Output of a DFT surrogate for possibly hypothetical materials (not simulated directly).

Q: What does ML-r²SCAN give for GeLa<sub>4</sub>Ni<sub>2</sub>Rh<sub>2</sub> [P4mm]?
A: The estimated VBM–CBM gap is 0.0 eV.